Estimates, from a fitted model

For each compound: ML-estimated ionisation potential [eV]; ML-estimated thermal conductivity [W/mK]; ML-estimated Debye temperature θ_D [K]; ML-estimated bulk modulus K [GPa]
Ho₂Te₃: 5.25 1.36 190 44
AuI3: 6.05 0.71 100 13
SiS₁.₅₄Se₀.₄₆: 6.73 4.79 200 14
SnH6CS3N: 5.73 1.34 220 12
Zn1.71Ge0.29N2: 5.87 9.2 510 160
Li₀.₉₄Zn₀.₀₅Ga₀.₀₆Ge₁.₉₅N₃ (Cmc2₁, No. 36): 6.40 17.3 640 140
Sc2SnSe4: 5.38 1.32 250 57
ErNa₃I₆: 6.36 0.57 130 13
Pt₀.₉₇S₁.₈₄Te₀.₁₆: 5.88 14.2 250 50
GeSe₀.₀₃S₀.₉₇: 5.57 1.84 270 36
SnSrH₅N₂Cl₃: 6.39 0.81 230 20
Li0.8Zn1.1Ge0.9Ga0.2N3 (Cmc21): 5.84 8.9 570 140
BeGeC₉N₁₄: 8.11 7.6 350 27
AlNa₃N₂: 2.53 4.16 510 65
RbNa₁₁P₄: 2.59 1.40 320 26
CuCaSeF: 4.80 1.69 300 73
Na₀.₄AgH₃.₆C₂S₂N₃: 6.40 0.88 210 14
CoCSeO: 6.02 5.7 220 24
Er₂LiBrCl₆: 8.42 0.82 190 25
CH5N2AuCl3: 6.76 0.99 170 11
La₀.₁Gd₀.₉I₃: 6.76 0.57 120 17
Ga₁.₉₈Al₀.₀₂Te₃: 5.35 1.72 190 32
Zn₁.₂Sn₀.₈N₂: 5.54 23.2 460 140
NdH2Br: 5.51 2.90 260 40